## CuInAs₂Se₆ in P-31c, no. 163
ML-r2SCAN+rVV10 results
me*: 0.173 m₀

## Rb₃ScSb₂O₆ in R3, no. 146
ML-r²SCAN results
me*: 1.20 m₀

## ordered Hf₀.₃₇₅Zr₀.₅Ti₀.₁₂₅O₂ in I-4, no. 82
ML-r2SCAN+rVV10, without spin-orbit coupling, over all directions results
me*: 5.0 m₀

## LiAg₂VO₄ in Cmce, no. 64
ML-HSE06 with spin-orbit coupling where it matters, over all directions results
me*: 1.53 m₀

## YNa₃Se₃ in P-31m, no. 162
ML-r²SCAN results
me*: 0.88 m₀

## KRbLa2Ti4O12 in C2/c
ML-r²SCAN results
me*: 1.26 m₀

## TbNi(SO₄)(OH)₃ in Pnma, no. 62
ML-r²SCAN results
me*: 25.3 m₀

## MgAuF₅ in C2/c, no. 15
ML-r2SCAN+U results
me*: 4.2 m₀

## C₁₀H₁₂Sn₄ in P2₁/c, no. 14
ML-r2SCAN+rVV10 results
me*: 1.05 m₀

## Tl2AgBr3Cl in Amm2
ML-r2SCAN+rVV10 results
me*: 2.10 m₀

## Zn₂Cd₃Se₂S₄ in Pna2₁, no. 33
ML-r2SCAN+rVV10 results
me*: 0.220 m₀

## Cs₂K₃AuP₂ in P6₃/mmc, no. 194
ML-r2SCAN+rVV10 results
me*: 0.35 m₀

## cubic perovskite TlCoF₃
ML-r2SCAN+U results
me*: 5.8 m₀

## K₂BiCoO₄ in I-4, no. 82
ML-r2SCAN+U results
me*: 9.1 m₀

## Tl₂PbGeS₄ in P2₁/c, no. 14
ML-r2SCAN+rVV10 results
me*: 0.54 m₀

## Y₂RuO₆ in I-43m, no. 217
ML-r²SCAN results
me*: 5.7 m₀

## Cu₃Sb₄S₃Br₃ in Pnma, no. 62
ML-r²SCAN results
me*: 0.91 m₀

## Zn₃In₃CuPb₃S₁₁ in Cm, no. 8
ML-r2SCAN+rVV10 results
me*: 0.45 m₀

## C₄H₆O₆ in Pmn2₁, no. 31
ML-r2SCAN+rVV10 results
me*: 4.1 m₀

## BaAlGa₂As₂P in P-1, no. 2
ML-r2SCAN+rVV10 results
me*: 0.34 m₀

## ordered Sr₀.₆Ca₀.₄O in P-1, no. 2
ML-r²SCAN results
me*: 0.58 m₀

## HgC12N6H8Br2 in P-1
ML-r2SCAN+rVV10 results
me*: 3.3 m₀

## C16H12CdO5 in P2/c
ML-r2SCAN+rVV10 results
me*: 4.8 m₀

## Au2NpO2(PO4)2 in C2/m
ML-r²SCAN results
me*: 4.8 m₀

## Tb₂ZrSe₅ in Pnma, no. 62
ML-r²SCAN results
me*: 0.78 m₀

## Cs₂NaAlSb₂ in Ibam, no. 72
ML-r2SCAN+rVV10 results
me*: 0.60 m₀

## Fe₂GeBr₈ in C2/m, no. 12
ML-r2SCAN+U+rVV10 results
me*: 10.0 m₀

## Cs₃Na₄U₂Cl₁₄ in P-42m, no. 111
ML-r2SCAN+U results
me*: 18.7 m₀

## HCrTc₂O₈ in C2/c, no. 15
ML-r2SCAN+U results
me*: 2.72 m₀

## Sr₄LaFe₂WO₁₁ in Iba2, no. 45
ML-r2SCAN+U results
me*: 1.65 m₀

## NaTaSe₃ in Pna2₁, no. 33
ML-r²SCAN results
me*: 0.92 m₀

## ordered Mg₀.₅Hg₀.₅S₂ in P-1, no. 2
ML-r²SCAN results
me*: 0.49 m₀